* Rb13Ag2P5 [P-3m1]: ML-r2SCAN+rVV10 conduction-band effective mass 0.29 m0